According to ML-r²SCAN, Zr6In6N (Fd-3m) (remark: without LO-TO splitting) has an ω_max(Γ) of 404 cm⁻¹.
At the ML-r²SCAN level, triclinic Zr₄SiSn₃Se₄ (P1̄) (remark: without LO-TO splitting) shows an ω_max(Γ) of 299 cm⁻¹.
At the ML-r²SCAN level, orthorhombic CsGdF₄ (cesium gadolinium fluoride) (Pnma) (remark: without LO-TO splitting) shows an ω_max(Γ) of 448 cm⁻¹.
At the ML-r²SCAN level, rhombohedral LiNb₄Mo₂O₁₄ (lithium niobium molybdenum oxide) (R32) (remark: without LO-TO splitting) shows an ω_max(Γ) of 826 cm⁻¹.
At the ML-HSE level, rhombohedral ZnTi₃O₇ (zinc titanium oxide) (R3̄m) (remark: without LO-TO splitting) shows an ω_max(Γ) of 835 cm⁻¹.
According to ML-r²SCAN, Mg2Pt3O8 (C2/m) (remark: without LO-TO splitting) has an ω_max(Γ) of 671 cm⁻¹.
According to ML-r²SCAN, monoclinic Al₂Y₂Se₃S₃ (C2) (remark: without LO-TO splitting) has an ω_max(Γ) of 463 cm⁻¹.
At the ML-r2SCAN+rVV10 level, Sn2SeS2O3 (Pmc21) (remark: without LO-TO splitting) shows an ω_max(Γ) of 728 cm⁻¹.
At the ML-r²SCAN level, orthorhombic Sr₂LaTiSe₅ (strontium lanthanum titanium selenide) (Cmc2₁) (remark: without LO-TO splitting) shows an ω_max(Γ) of 275 cm⁻¹.
According to ML-r²SCAN, NiGaCr4S8 (F-43m) (remark: without LO-TO splitting) has an ω_max(Γ) of 396 cm⁻¹.
According to ML-r²SCAN, tetragonal GaZn₆AlMg₂Li₆ (P4̄m2) (remark: without LO-TO splitting) has an ω_max(Γ) of 385 cm⁻¹.
At the ML-r2SCANh level, orthorhombic ScAl₂N₃ (scandium aluminum nitride) (Cmc2₁) (remark: without LO-TO splitting) shows an ω_max(Γ) of 783 cm⁻¹.
According to ML-r²SCAN, trigonal Ta-Cr-Mo-W compound Ta₄Cr₂Mo₂W₅ (P3m1) (remark: without LO-TO splitting) has an ω_max(Γ) of 311 cm⁻¹.
At the ML-r²SCAN level, Ra6MoWO12 (P1) (remark: without LO-TO splitting) shows an ω_max(Γ) of 809 cm⁻¹.
At the ML-r²SCAN level, SrPt3 (P1) (remark: without LO-TO splitting) shows an ω_max(Γ) of 209 cm⁻¹.
At the ML-r2SCANh level, monoclinic GaAsO₄ (P2/c) (remark: without LO-TO splitting) shows an ω_max(Γ) of 857 cm⁻¹.
According to ML-r²SCAN, tetragonal ZnCN₂ (I4̄2d) (remark: without LO-TO splitting) has an ω_max(Γ) of 2224 cm⁻¹.
According to ML-r2SCAN+rVV10, MgP3O9 (Pc) (remark: without LO-TO splitting) has an ω_max(Γ) of 1272 cm⁻¹.
At the ML-HSE level, Fr3P4OCl6F7 (P1) (remark: without LO-TO splitting) shows an ω_max(Γ) of 1004 cm⁻¹.
According to ML-HSE, monoclinic W₂Hg₄NbNaO₁₀ (C2/c) (remark: without LO-TO splitting) has an ω_max(Γ) of 959 cm⁻¹.
At the ML-r²SCAN level, tetragonal CaIn₂F₈ (calcium indium fluoride) (I422) (remark: without LO-TO splitting) shows an ω_max(Γ) of 542 cm⁻¹.
According to ML-r²SCAN, monoclinic Al₂Gd₃SrBTeO₁₃ (C2) (remark: without LO-TO splitting) has an ω_max(Γ) of 983 cm⁻¹.
According to ML-r2SCAN+U, cubic MnMg₄Sb₃O₁₂ (Im3̄m) (remark: without LO-TO splitting) has an ω_max(Γ) of 710 cm⁻¹.
According to ML-r²SCAN, Ba2(O2)Cl2 (C2/m) (remark: without LO-TO splitting) has an ω_max(Γ) of 980 cm⁻¹.
At the ML-r²SCAN level, tetragonal NiCaOS (P4mm) (remark: without LO-TO splitting) shows an ω_max(Γ) of 489 cm⁻¹.
According to ML-r²SCAN, rhombohedral CsReH₆ (cesium rhenium hydride) (R3̄) (remark: without LO-TO splitting) has an ω_max(Γ) of 2061 cm⁻¹.
At the ML-r²SCAN level, BaCuSeF (P4/nmm) (remark: without LO-TO splitting) shows an ω_max(Γ) of 264 cm⁻¹.
At the ML-r²SCAN level, monoclinic LaZnF₅ (lanthanum zinc fluoride) (C2/c) (remark: without LO-TO splitting) shows an ω_max(Γ) of 524 cm⁻¹.
At the ML-r²SCAN level, monoclinic Y₄NbN₅ (yttrium niobium nitride) (C2/m) (remark: without LO-TO splitting) shows an ω_max(Γ) of 579 cm⁻¹.
According to ML-r²SCAN, cubic La-V compound La₄V₃ (I4̄3d) (remark: without LO-TO splitting) has an ω_max(Γ) of 190 cm⁻¹.
According to ML-r²SCAN, monoclinic LiBaAlAs₂ (lithium barium aluminum arsenide) (C2/m) (remark: without LO-TO splitting) has an ω_max(Γ) of 411 cm⁻¹.
According to ML-r2SCAN+rVV10, orthorhombic CaAl₂Te₄ (calcium aluminum telluride) (Cccm) (remark: without LO-TO splitting) has an ω_max(Γ) of 372 cm⁻¹.